Estimates, from a fitted model

We study Na3Sb4, whose ML-estimated elastic constant c11 is 31.4 gigapascals.